According to ML-r²SCAN, Sr2LuYAl2Ti2O12 [P1] has a formation energy of -3.51 eV per atom.
At the ML-r²SCAN level, HfRh2 [Cmcm] shows a formation energy of -0.83 eV per atom.
At the ML-r²SCAN level, CaY2Zr2Ga3Fe4 [P4/mmm] shows a formation energy of -0.23 eV per atom.
At the ML-r2SCAN+rVV10 level, In₃AsS₆ [P2₁/m, #11] shows a formation energy of -0.55 eV per atom.
At the ML-r²SCAN level, Y₈Pd₂Zn [C2/m, #12] shows a formation energy of -0.37 eV per atom.
At the ML-r2SCAN+rVV10 level, Pr₃ZrO [Pm3̄m, #221] shows a formation energy of -1.13 eV per atom.
According to ML-r2SCAN+rVV10, Zn₅In₃B₂Sb₅Se₅ [P2₁2₁2, #18] has a formation energy of -0.36 eV per atom.
According to ML-r²SCAN, Mn₃Al₈Fe₃Ge₄ [Pmmn, #59] has a formation energy of -0.18 eV per atom.